Formula; Space group; Functional; Remark; Result
Rb₅AgO₂Te; P4/mmm; ML-r2SCAN+rVV10 shifted to the HSE06 gap; -; Abbe's number 12.8
LuB₂/β-Ga₂O₃(001) stack; -; ML-r2SCAN with HSE06 band edges; this method failed a lab check; p-SBH 4.35 eV